compound & symmetry & functional & FM stabilisation energy against the most favourable competing order [meV per magnetic atom] \\
\hline
Ag16In15PtCr24S8 & P1 & ML-r2SCAN+rVV10 & -127 \\